Estimated by a model fitted to DFT

estimated r²SCAN+rVV10 run on tetragonal Nb5Si3(101)/D019 Ti3Al(0001) interface finished: work of separation = 4.19 J/m2
estimated r²SCAN+rVV10 run on Al(001) on NaTaO3(001) (orthorhombic perovskite structure) (remark: this method failed a lab check: a work of adhesion's change between two substrates) finished: work of separation = 1.09 J/m2
estimated r²SCAN+rVV10 run on tetragonal CuMnAs(001)/monoclinic Pt3Si(10-1) interface finished: work of separation = 3.25 J/m2
estimated r²SCAN+rVV10 run on Zr(0001) deposited on TiO2(110) (rutile structure) (remark: this method failed a lab check: a work of adhesion's change between two substrates) finished: work of separation = 3.33 J/m2
estimated r²SCAN+rVV10 run on hexagonal AcCl3(10-10)/tetragonal ZnF2(100) interface finished: work of separation = 0.77 J/m2
estimated r²SCAN+rVV10 run on NaCl-type InTe(111)/tetragonal NbP(101) interface finished: work of separation = 1.44 J/m2
estimated r²SCAN+rVV10 run on rhombohedral Bi4Se3(0001)/orthorhombic Sr3P4(010) interface (remark: this method failed a lab check: work of separation) finished: work of separation = 0.51 J/m2
estimated r²SCAN+rVV10 run on cubic HfRu(100)/chalcopyrite AgAlTe2(110) interface (remark: this method failed a lab check: work of separation) finished: work of separation = 2.48 J/m2